These notes report only estimates from a machine-learned model of what the named methods would give, not calculations or measurements. Some random noise has been added.

The trap binding energy (last interstitial only, all species neutral, positive if trapped) for the Pt interstitial added to a vacancy with one Te on neighbouring lattice sites in diamond-cubic Ge (Fd-3m), according to ML-estimated HSE06, is about 3.4 eV.
For a Te–Cu defect pair (Te_Si–Cu_i) in diamond cubic silicon, the association energy (energy released on pairing) for neutral pair from neutral constituents expected from ML-estimated HSE06 is 0.4 eV.
Within ML-estimated HSE06, the binding energy (positive if they attract) (between neutral defects) for a Zn atom occupying a Ge lattice site next to an In atom occupying a Si lattice site (Zn_Ge–In_Si) in zinc blende SiGe (ordered alloy) comes to 0.5 eV.
For the interstitial trapping energy (energy before capture minus energy after, neutral charge states throughout) for one vanadium atom in an interstitial position attached to a complex of one vacancy and one Bi on adjoining lattice sites in diamond cubic Si (Fd-3m), the ML-estimated HSE06 value is about 2.42 eV.
The ML-estimated HSE06 functional places the vacancy-dopant cluster binding energy (amount by which the neutral cluster lies below all its isolated neutral parts) for a monovacancy with two Mg and one Te substituted in its first shell in diamond cubic silicon at about 6.89 eV.
The ML-estimated HSE06 pair binding energy (neutral defects, positive = bound) for substitutional Br complexed with substitutional Se in diamond cubic silicon (Fd-3m) is about 2.2 eV.
Note on an interstitial Ag atom adjacent to an interstitial Au atom in zinc-blende SiGe (F-43m, ordered alloy): pairing energy (positive if bound) for neutral pair from neutral constituents with ML-estimated HSE06 is 1.0 eV.
The stepwise interstitial binding energy obtained with ML-estimated HSE06 for one Cu atom in an interstitial position attached to a cluster of two Ga substituted next to a vacancy in Ge (remark: all defects neutral) is 2.96 eV.
Going by ML-estimated HSE06, the total cluster binding energy for a single NZn3V defect in germanium (remark: all defects neutral) should be 3.9 eV.
If you need the binding energy Eb for neutral pair from neutral constituents (positive means attraction) for the complex formed by a substitutional Cd impurity at the Ge site and a substitutional Re impurity at the Ge site in zinc-blende Si0.5Ge0.5 (F-43m, #216, ordered alloy structure), ML-estimated HSE06 gives 0.72 eV.
If ML-estimated HSE06 is used for an interstitial Pd atom held at a vacant site bordered by two Si in substitutional positions in Ge, the resulting capture energy (drop in energy on adding one neutral interstitial to the neutral cluster) is 3.73 eV.
Note on Hᵢ-Pt_Ge in zinc-blende SiGe (alloy with ordered site occupancy): binding energy E_b (neutral pair from neutral constituents, isolated defects minus complex) with ML-estimated HSE06 is about 1.79 eV.
The ML-estimated HSE06 result for the total binding energy (energy released on assembling the neutral cluster from isolated neutral defects) of the vacancy-dopant cluster TeSnV in germanium is 2.8 eV.
In ML-estimated HSE06, the pairing energy (neutral defects, positive means attraction) associated with the (Alᵢ + Crᵢ) complex in α-Ge is about 0.9 eV.
The binding energy for neutral defects (energy released on pairing) for a Pt–Se defect pair (Ptᵢ–Se_Ge) in diamond-cubic germanium, according to ML-estimated HSE06, is 1.2 eV.
If ML-estimated HSE06 is used for Ta on Ge's site next to interstitial Nb in zinc-blende SiGe (F-43m, an ordered alloy), the resulting binding energy (neutral defects, positive if bound) is 1.4 eV.
[ML-estimated HSE06] The cluster binding energy (isolated neutral vacancy and dopants minus the neutral cluster) for a single ZnAs3V defect in diamond-cubic germanium (Fd3̄m) is 5.96 eV.
The ML-estimated HSE06 data give the association energy (neutral pair from neutral constituents, positive if bound) for a nearest-neighbor As(Ge)–Y(Ge) pair in α-Ge as 1.9 eV.
